| compound | space group | case | functional | remark | result |
|---|---|---|---|---|---|
| TlNa2AsS4 | Pmn21 | - | ML-r2SCAN+rVV10 | without LO-TO splitting | highest optical phonon frequency at Γ 399 cm^-1 |
| Ga3LaO6 | I41/acd | - | ML-r2SCAN | - | high-frequency dielectric constant ε∞ 3.86 |
| Ni3TeO6 | R3 | - | ML-HSE06 | - | estimated bandgap 3.43 eV |
| La2GeTe | I41/amd | (101) surface | ML-r2SCAN+rVV10 | - | surface energy γ 0.87 J/m² |
| N4Te2C | I4/mmm | - | ML-HSE06 | - | estimated bandgap 0.95 eV |
| F-43m TiPtGe(110)/I41/a CaMoO4(001) junction | - | - | ML-r2SCAN+rVV10 with HSE06 band edges | - | VBO (TiPtGe − CaMoO4) 3.92 eV |
| LaAsSe2S2 | P-1 | - | ML-r2SCAN+rVV10 | - | effective mass of a hole (m*h) 1.38 m_0 |
| SnZrCs2O4 | P2/c | - | ML-r2SCAN+rVV10 | - | estimated bandgap 2.61 eV |
| GaMn4Sr2As3 | I4/mmm | - | ML-r2SCAN | - | bulk elastic modulus 51.7 GPa |
| TiPbO3 | P4mm | Au replacing Pb | ML-HSE06 | further charges may be stable | (+1/0) defect level above the top of the valence band 0.55 eV |
| amorphous Sr-P-Ni-Cu alloy (25 at.% P, 21 at.% Ni and 20 at.% Cu, balance Sr) | - | - | ML-r2SCAN | a learned potential made the glass | ρ 4.67 g/cc |
| a-Se-Te-Si (30 at.% Te and 26 at.% Si, balance Se) | - | - | ML-r2SCAN with HSE06's shift | a learned potential made the glass; this method failed a lab check | estimated optical band gap (Tauc) 1.42 eV |
| PdAu5Ga2 | I4/mmm | (114) surface | ML-r2SCAN | - | surface energy γ 0.74 J/m² |
| a-AlTiSiHfON (14.6 at.% Al, 11 at.% Ti, 6.6 at.% Si, 4.4 at.% Hf, 59 at.% O and 4.4 at.% N) | - | - | ML-r2SCAN | a learned potential made the glass | static dielectric constant 12.9 |
| HfO2/crystalline Ru3Mn interface | - | - | ML-r2SCAN | a learned potential made the glass; this method failed a lab check | EWF 4.41 eV |
| ZrO2/crystalline NbZrN2 interface | - | - | ML-r2SCAN | a learned potential made the glass; this method failed a lab check | EWF 3.52 eV |
| Pd2Ga2Hf2Mn (01-15) surface | R-3m | - | ML-RPBE | - | CO adsorption energy (RPBE) -1.49 eV |
| Ni8Hf5Sb4As3 | P6/mmm | - | ML-r2SCAN | - | E_f -0.60 eV atom⁻¹ |
| Al5Nb3Hf2C7 | P63/mmc | - | ML-r2SCAN+rVV10 | - | estimated bandgap 0.00 eV |
| P63/mcm Ti5Si3(0001) on Pmn21 Cu2HgSiSe4(010) | - | - | ML-r2SCAN+rVV10 with HSE06 band edges | this method failed a lab check | φBn 0.28 eV |
| In2Cu2GeSe6 (11-1) surface | Cc | - | ML-r2SCAN+rVV10 | - | surface energy γ 0.49 J/m² |
| GaAu8K4 (11-1) surface | C2/m | - | ML-r2SCAN | - | surface energy γ 0.47 J/m² |
| a-Se-Al-Te (7 at.% Al and 6 at.% Te, balance Se) | - | - | ML-r2SCAN+rVV10 | a learned potential made the glass | Young's modulus 13.5 GPa |
| GaNiF5 | I-42d | - | ML-r2SCAN+U | - | estimated bandgap 5.03 eV |